ML estimates:

ML-HSE06 run on tetragonal TiHf22N15 (P-4m2) finished: predicted bandgap energy = 0.00 eV
ML-HSE06 run on rhombohedral Cu2Ti8O19 (R-3) finished: predicted bandgap energy = 2.09 eV
ML-HSE06 run on tetragonal Ga3InSr2SiGe3 (P-4m2) finished: predicted bandgap energy = 0.00 eV
ML-HSE06 run on triclinic C16H20FeN14S2 (P-1) finished: predicted bandgap energy = 3.64 eV
ML-HSE06 run on triclinic Al2Mg2Ba3Na2N6 (P1) finished: predicted bandgap energy = 2.53 eV
ML-HSE06 run on trigonal Ta2Na2Rb3KSe8 (P3) finished: predicted bandgap energy = 2.83 eV
ML-HSE06 run on GaCuBeSiS4 (Pna21) finished: predicted bandgap energy = 2.97 eV
ML-HSE06 run on CsHI2 (C2/c) finished: predicted bandgap energy = 4.74 eV
ML-HSE06 run on triclinic Ge16F24Br2O8 (P-1) finished: predicted bandgap energy = 3.67 eV
ML-HSEsol run on orthorhombic Al3BeGeN5 (Cmc21) finished: predicted bandgap energy = 4.99 eV
ML-HSE06 run on orthorhombic Au3Ag2ZnNaO6 (C222) finished: predicted bandgap energy = 1.44 eV
ML-DD-RSH-CAM run on SrScInO4 (Pmc21) finished: predicted bandgap energy = 5.86 eV